Approximate values from a learned model for materials that may not exist

Task: estimate the ML-r²SCAN result for non-crystalline Zr<sub>52</sub>Ti<sub>44</sub>Ni<sub>4</sub> (remark: a learned potential made the glass; the modulus is about 15% above a fully relaxed glass's).
Answer: E-modulus 70 GPa

Q: What does ML-r2SCAN+rVV10 with HSE06 band edges give for Sc(0001) on MgCO3(10−14) (calcite structure)?
A: The electron injection barrier is 1.76 eV.

Q: What does ML-r2SCAN+rVV10 give for orthorhombic Cs<sub>2</sub>Ni<sub>3</sub>S<sub>4</sub> in Fmmm, no. 69 (remark: without LO-TO splitting)?
A: The highest Γ-point phonon frequency is 373 cm⁻¹.

Q: What does ML-HSE give for the (100) surface of GdGaO3 in Pnma (from the bulk band edges)?
A: The ionisation energy is 7.73 eV.

Task: estimate the ML-r2SCAN+rVV10 with HSE06 band edges result for Sb on Sn's site in Ba5Sn2P6 in Pbam (in the growth that favours it most) (remark: further charges may be stable).
Answer: formation energy (E<sub>F</sub> = E<sub>g</sub>/2) 0.52 eV

Task: estimate the ML-r²SCAN result for amorphous Pb61W32Mo7 (remark: a learned potential made the glass).
Answer: gravimetric density 11.20 g cm⁻³

Q: What does ML-r²SCAN give for orthorhombic CaPdPSr in Cmcm, no. 63?
A: The formation enthalpy is -1.01 eV atom⁻¹.

Q: What does ML-HSE06 + SOC give for the InAs/Zn<sub>0.625</sub>Mg<sub>0.375</sub>Se<sub>0.5625</sub>Te<sub>0.4375</sub> heterojunction (substrate: InAs(001)) (remark: this method failed a lab check)?
A: The valence band offset E<sub>v</sub>(InAs) − E<sub>v</sub>(Zn<sub>0.625</sub>Mg<sub>0.375</sub>Se<sub>0.5625</sub>Te<sub>0.4375</sub>) is 0.58 eV.